## Ca<sub>2</sub>AgWO<sub>6</sub>(1-11) surface in P1, from the bulk band edges
ML-r2SCAN results
E<sub>vac</sub> − E<sub>VBM</sub>: 5.90 eV